compound & space group & case & functional & remark & result \\
\hline
LaNdRhIrO$_6$ & R3, rhombohedral & O-site vacancy (V$_\text{O}$) & ML-DFT-HSE06 & further charges may be stable; 4f levels left out & transition level above valence band (+1/0) 0.4 eV \\
VO(BO3) & P3 & B and V on each other's sites, charge: 0 & ML-DFT-r2SCAN & - & energy to exchange two nearby atoms 2.0 eV \\
a-Al$_{0.58}$Si$_{0.42}$O$_{0.855}$N$_{0.57}$ & - & - & ML-DFT-r2SCAN & a learned potential made the glass & formation energy -2.2 eV/atom \\
LuInO3 & R-3 & - & ML-DFT-HSE06 & - & electronic permittivity 3.9 \\
Mg$_2$ZrZn$_3$ & P4/mmm, tetragonal & - & ML-DFT-r2SCAN & - & plasma frequency 4.7 eV \\
amorphous Co93Nb7 oxide & - & - & ML-r2SCAN+rVV10 & a learned potential made the glass & Young's modulus 108 GPa \\
amorphous Si78H16N6 at 2.137 g/cm³ & - & - & ML-DFT-r2SCAN & a learned potential made the glass & static dielectric constant 14 \\
CaSc2Fe9 & R-3m & (11-23) surface & ML-DFT-r2SCAN & - & work function 3.5 eV \\
film of gold(001) on X1 oxyorthosilicate-structured lanthanum oxyorthosilicate ($\bar{1}$01) & - & - & ML-r2SCAN+rVV10 & this method failed a lab check & work of separation 0.8 J/m² \\
amorphous Ga0.7Al0.3O1.09N0.27 on 4H-SiC & - & - & ML-r2SCAN with hybrid band edges & a learned potential made the glass; this method failed a lab check & electron barrier -0.8 eV \\
monolayer InSe on Cd(10-10) & - & - & ML-r2SCAN+rVV10 & - & unrelaxed work of separation 0.3 J/m² \\
Ga$_2$AsP(110)–erbium interface & - & - & ML-DFT-r2SCAN & - & interface energy -3.3 J/m² \\
Cd(0001) on MgGa2O4(001) (spinel structure) & - & - & ML-r2SCAN+rVV10 with HSE06 band edges & - & electron barrier 1.2 eV \\
Rh & P6$_3$/mmc, hexagonal & (0001) surface plane & ML-RPBE & - & adsorption energy of H by RPBE -0.4 eV \\
amorphous Al19Ge12Te69 & - & - & an ML model of a learned potential & - & density 5.0 g/cm³ \\
Be$_3$Te$_2$Se & Cc, monoclinic & - & ML-r2SCANh & without LO-TO splitting & highest zone-center phonon frequency 552 cm⁻¹ \\
c-BN(001)–Y$_3$Si$_5$ interface & - & - & ML-DFT-r2SCAN & - & interface energy 3.0 J/m² \\
a-(In$_2$O$_3$)$_{0.301}$(ZnO)$_{0.378}$(ZrO$_2$)$_{0.224}$(Ga$_2$O$_3$)$_{0.098}$ & - & - & ML-DFT-r2SCAN & a learned potential made the glass & static dielectric constant 16 \\
Cs2Ni(NO3)4 & P-1 & - & ML-r2SCAN+U & - & hole mass 16 m_e \\
amorphous La61Sr29Y10 oxide & - & - & ML-r2SCAN with HSE06's shift & a learned potential made the glass; this method failed a lab check & predicted Tauc gap 4.6 eV \\
Pt & Fm$\bar{3}$m, cubic & dilute solid solution of sulfur & ML-DFT-r2SCAN & - & heat of solution from its element 1.8 eV \\
BiGaO3/Y0.5Bi0.5ScO3 on Ba0.5Ca0.5GeO3(001) & - & - & an ML model of a dielectric-dependent hybrid+SOC & this method failed a lab check & electron barrier from the first layer into the second 0.9 eV \\
Zr3Au2F2 & I4/mmm & neutral F vacancy, F-rich & ML-DFT-r2SCAN & - & formation energy 4.9 eV \\
aluminum(110) [Fm$\bar{3}$m]/tungsten mononitride (10$\bar{1}$0) [P$\bar{6}$m2] stack, coincidence cell 2 & - & - & ML-r2SCAN+rVV10 & this method failed a lab check & work of separation 1.7 J/m² \\
YVRu$_2$ & Fm$\bar{3}$m, cubic & (100) surface plane & ML-DFT-r2SCAN & - & work function 3.1 eV \\
GdTeBr & Pmmn, orthorhombic & - & ML-DFT-r2SCAN & - & predicted band gap 1.7 eV \\
KSmCdSe$_3$ & P$\bar{1}$, triclinic & - & ML-r2SCAN+rVV10 & without LO-TO splitting & highest zone-center phonon frequency 204 cm⁻¹ \\
Sr$_x$Ca$_{1-x}$TiO$_3$ (x = 0.5)–sodium antimonate heterointerface, (001) orientation, at the in-plane lattice constant of GdScO$_3$ & - & - & an ML model of a dielectric-dependent hybrid+SOC & this method failed a lab check & electron barrier from the first layer into the second -1.5 eV \\
SrGd2O4 & Pnma & - & ML-r2SCANh & - & static dielectric constant 22 \\
LiGaSe$_2$ & P3m1, trigonal & - & ML-DFT-HSE06 & - & predicted band gap 1.0 eV \\
Cu$_2$HgSiSe$_4$(010) [Pmn2$_1$]/boron suboxide (10$\bar{1}$1) [R$\bar{3}$m] stack & - & - & ML-r2SCAN+rVV10 & this method failed a lab check & work of separation 1.7 J/m² \\
P42/mnm MnF2(100) on R-3m CuInO2(01-12) & - & - & ML-r2SCAN+rVV10 with HSE06 band edges & - & valence offset (film less substrate) -1.2 eV \\